Surrogate-model predictions

Compound	Symmetry	Case	Functional	Result
ceria (CeO2)	Fm-3m	one Mg atom in place of a host Ce atom and the Hf-on-Ce substitution on neighbouring sites	ML-HSE06	association energy for Hf_Ce(0) + Mg_Ce(+1) → Hf_Ce–Mg_Ce(+1) 0.53 eV
beta-Ga2O3	-	pair made of an interstitial vanadium atom and an interstitial vanadium atom	surrogate HSE06	complex binding energy for (vanadium_i-vanadium_i)⁺ formed from vanadium_i⁰ + vanadium_i⁺ (positive = bound) 0.96 eV
silicon	-	Ag on the Si site paired with a Co atom at an interstitial site	ML-estimated HSE06	complex binding energy with E_F at the valence band's top 0.54 eV
2H-WSe2	-	substitutional phosphorus on the tungsten sublattice beside cadmium in place of one tungsten atom	ML-HSE06	Fermi-level-dependent binding energy at mid-gap 0.3 eV
h-BN	-	interstitial F paired with one K atom in an interstitial position at nearest-neighbour distance	ML-estimated HSE06	binding energy evaluated at the valence band's top -0.51 eV
β-Si3N4	-	germanium in place of one silicon atom paired with sulfur replacing a nitrogen atom	ML-HSE06	energy gain upon Ge_Si(0) + S_N(-1) → Ge_Si–S_N(-1) 2.02 eV
zinc-blende BAs	-	nearest-neighbor pair of a H_i interstitial and a Mn_B substitution	estimated HSE06	binding energy associated with Mn_B(0) + H_i(-1) → Mn_B–H_i(-1) 0.52 eV
CaF2	Fm-3m	Cl substituting for F next to In on the Ca site	ML-estimated HSE06	association energy for Cl_F(+2) + In_Ca(+1) → Cl_F–In_Ca(+3) -0.56 eV
anatase TiO2	-	W_Ti-Cu_i complex	ML-predicted HSE06	binding energy (positive if they attract) (W_Ti(0) + Cu_i(+1) → W_Ti–Cu_i(+1)) 0.19 eV
diamond	-	Si on C's site next to interstitial C	estimated HSE06	binding energy of the -1 complex 2.11 eV
wurtzite GaN	-	nearest-neighbor pair of W replacing a Ga atom and La at a Ga site	estimated HSE06	energy released by the reaction La_Ga(0) + W_Ga(+3) → La_Ga–W_Ga(+3) 0.25 eV
4H-SiC	P63mc	interstitial C next to interstitial Li	ML-predicted HSE06	binding energy, neutral complex from neutral partners 2.53 eV
wurtzite AlN	P63mc	nearest-neighbour configuration of a single Ni interstitial and an interstitial Mn atom	ML-estimated HSE06	binding energy (positive if they attract) (Fermi level at mid-gap) 0.67 eV
zinc-blende SiGe	F-43m	interstitial C next to interstitial Co, an ordered alloy	ML-predicted HSE06	stabilization energy of the pair in C_i(0) + Co_i(+1) → C_i–Co_i(+1) 0.77 eV
Cu2O	Pn-3m	vacant Cu site beside Li on the Cu site	ML-estimated HSE06	reaction energy gain for Li_Cu(0) + v_Cu(-1) → Li_Cu–v_Cu(-1) 0.1 eV
hexagonal La2O3	-	Sr replacing a La atom paired with interstitial C	ML-predicted HSE06	binding energy with pair and constituents neutral 2.78 eV